Crystal, Space group, Functional, Remark, Result
MgNiIrSn, I-4m2, ML-r2SCAN, -, size of the spin polarisation at Fermi level 2 %
monoclinic CuAl(001) contact on monoclinic PrNbO₄(010), -, ML-r2SCAN+rVV10 with HSE06 band edges, this method failed a lab check; 4f levels left out, hole barrier 4.6 eV
tetragonal Mg₅Ag₄In₄, I4/m, ML-r2SCAN, -, interband ε2 (5 eV) 1.6
tetragonal SrAl₄Nb₂O₁₂ (312), I4/m, ML-r2SCAN, -, estimated gap at face 3.0 eV